Neural-network predictions (not calculations)

At the ML-r²SCAN+rVV10 level, KNbO₃(010) grown on Te₂O₅(001) (remark: this method failed a lab check) shows a W_sep of 1.17 J/m².